Rough figures, taken from calculations and perturbed at random

formula, space group, case, functional, migration barrier (along [0 0 1]) [eV]
Si3N4, P63/m, "B migration by the interstitial mechanism, β-phase, charge +1", approximate HSE06, 0.38